AuBr3Cs6I2 (Cm) by ML-r2SCAN+rVV10 => hole effective mass 7 m_e
NaO8Te2Tl (101) (C2/m) by ML-DFT (r2SCAN) => IP 7.7 eV
BaO3Sr2 (P3m1) by ML-r2SCAN+rVV10 => estimated Eg 3.1 eV
AlAs2Cs6Li5O2S2 (Pccm) by ML-r2SCAN+rVV10 => estimated Eg 1.7 eV